In0.6875Ga0.3125As/AlAs0.25Sb0.75 on Zn0.125Cd0.875Se(001)
functional: ML-HSE06 + SOC
remark: this method failed a lab check
conduction band offset E$_c$(second layer) − E$_c$(first layer): 1.19 eV

MgAl7Ag4P3Se12 [F-43m]
functional: ML-r²SCAN
clamped-ion permittivity ε$_∞$ computed with the r2SCAN functional: 7.53

sodium orthotantalate (Na$_3$TaO$_4$) [Pnma]
functional: ML-r²SCAN
clamped-ion permittivity ε$_∞$ computed with the r2SCAN functional: 2.54

RhIr$_2$Ga$_3$Zn$_2$Sr$_2$ [P$\bar{4}$2m]
functional: ML-r²SCAN
ω$_p$: 3.90 eV

amorphous Te–Pb–Ga–O (23.6 at.% Te, 10.9 at.% Pb, 3 at.% Ga and 62.5 at.% O)
functional: ML-r2SCAN with HSE06's shift
remark: a learned potential made the glass; this method failed a lab check
estimated Tauc gap: 3.58 eV

Au$_5$Cu$_9$Ga$_6$La$_9$Ba [P4/m]
functional: ML-r²SCAN
formation energy: -0.55 eV atom⁻¹

Be$_2$Ge$_2$AsP$_3$ [C2], T/K = 300
functional: ML-r²SCAN
κ$_{lat}$ without phonon-isotope scattering: 57 W/(m K)

Rh$_3$RuCd$_8$Tm$_2$Ho$_6$ [Pc]
functional: ML-r²SCAN
ω$_p$: 2.87 eV

diberyllium carbide (Be$_2$C) [Fm$\bar{3}$m], temperature: 300
functional: ML-r2SCAN+rVV10
isotopically pure average lattice thermal conductivity at 300 K (r2SCAN, BTE): 125 W/(m K)

Sc-Pd-Al compound ScPd$_2$Al$_4$ [P4$_2$/mnm]
functional: ML-r²SCAN
ω$_p$: 4.32 eV

BaGeP$_2$(001) surface [I$\bar{4}$2d], from the bulk band edges
functional: ML-r²SCAN
E$_{vac}$ − E$_{VBM}$: 4.52 eV

Ba0.5Sr0.5Zr0.25Hf0.75O3/Ba0.5Pb0.5HfO3 on SrTiO3(001)
functional: an ML model of a dielectric-dependent hybrid + SOC
remark: this method failed a lab check
conduction band offset E$_c$(second layer) − E$_c$(first layer): -1.02 eV

strontium lead sulfide Sr$_7$PbS$_8$ [Fm$\bar{3}$m]
functional: ML-r2SCAN+rVV10
electron effective mass m*: 0.48 m_e

CN$_3$SO$_2$F$_3$ [P2$_1$/c]
functional: ML-PBE0
estimated E$_{gap}$: 7.46 eV

Y$_4$Rb$_4$Ge$_4$Te$_3$S$_9$ [P2$_1$/m]
functional: ML-r2SCAN+rVV10
G-modulus: 18.0 GPa

hafnium(0001) (P6$_3$/mmc) deposited on aluminum arsenide (100) (F$\bar{4}$3m)
functional: ML-r2SCAN+rVV10 with HSE06 band edges
remark: this method failed a lab check
n-type Schottky barrier: 1.01 eV